Estimates, from a fitted model

# ML-estimated volume per atom [Å³]; ML-estimated heat of formation [eV atom⁻¹]; ML-estimated linear thermal expansion coefficient [ppm/K]
Nb2P2H5SO6 | 12.28, -1.55, 18.5
O8 Pb1 Sb2 W1 | 13.80, -1.73, 8.8
Ba11 O24 Os4 | 16.00, -2.39, 12.6
Ge1 Pd5 Sn1 | 15.59, -0.52, 13.6
BaCO5H2Cl | 13.26, -1.61, 27.3
Ag1 Cs2 Se4 V1 | 33.6, -0.94, 24.7
Sr3Ga12Rh4 | 18.39, -0.62, 14.7
O6 Tm2 Zn3 | 12.77, -2.77, 7.1
Ga0.9866Ta0.8934Nb0.1Cr0.012Al0.008O4 (P2/c) | 10.61, -2.73, 5.7
Co6 Fe6 Ge3 Hg2 O26 | 10.84, -1.52, 7.5
Rb2PH3O5 | 14.02, -1.92, 27.8
Br2 Eu2 Fe2 O1 Te2 | 24.8, -1.55, 16.9
Na1 O5 Si1 Ta1 | 12.35, -2.97, 8.2
BaGd5HOF | 23.2, -1.59, 15.0
Ge6 Mn6 V1 | 13.73, -0.21, 14.0
Ag3 C1 Mo1 N3 O6 | 14.15, -0.62, 21.9
Cl2 H12 O12 Zn1 | 9.75, -0.72, 34.5
As1 H5 Te7 V1 | 24.0, -0.04, 22.6
Ag3 Li1 Os2 S9 | 19.58, -0.38, 15.1
orthorhombic As2 Ge2 Sn1 (#63) | 23.6, -0.06, 11.5
Hf1 Ho1 Mg1 Mo5 O18 | 14.92, -2.50, 5.9
B5 F1 O9 Sr2 | 11.08, -3.03, 13.8
SbH7C2S2 (C2/c) | 13.44, -0.05, 25.7
Ca4BaCo2I4 | 33.4, -1.06, 24.9
CsInAs2H3NO10 | 13.72, -1.34, 20.2
H4 K1 Li1 Mo1 O6 | 12.22, -1.64, 27.2
AlPS2Cl4 | 27.1, -1.07, 25.5
O6 Rh2 W1 | 10.73, -1.49, 6.0
Al13 Fe4 | 14.65, -0.26, 13.1
C5H6O2HgCl2N2 | 12.37, -0.26, 26.1
Cl8 Cu3 Ga2 | 23.9, -1.09, 17.2
F4 N1 O3 Rb1 Se1 | 15.57, -1.24, 36.8